Surrogate-model predictions

monoclinic CuAl(001) on orthorhombic OsP2(101) was studied in ML-r²SCAN+rVV10 (remark: this method failed a lab check: work of separation), where its ideal work of separation equals 2.58 J m-2.
Within ML-r²SCAN+rVV10, Cmcm CaTi2O4(001) on I41md TaP(103) is found to have an ideal work of separation of 1.64 J m-2.